These calculated values have been blurred a little, so none is exact

4H-silicon carbide (No. 186), pair made of boron substituting for carbon and vanadium substituting for silicon by approximate HSE → E$_{b}$ ($\mathrm{B_{C}}^{-}$ + $\mathrm{vanadium_{Si}}^{0}$ ⇌ ($\mathrm{B_{C}}$-$\mathrm{vanadium_{Si}}$)$^{-}$, > 0 is attractive) -0.04 eV